Properties of SnZn₂ [P6₃/mmc, no. 194]
ML-estimated elastic constant c13: 43.2 GPa